Machine-learning estimates, not calculations

ML-predicted r²SCAN+rVV10 predicts that Ag (111) deposited on Na3P (0001) (remark: this method failed a lab check: work of separation) has a work of separation of 0.76 J m-2.

ML-predicted r²SCAN+rVV10 predicts that hexagonal YSi2 (10-10) deposited on Cu3Sn (021) has a work of separation of 1.97 J m-2.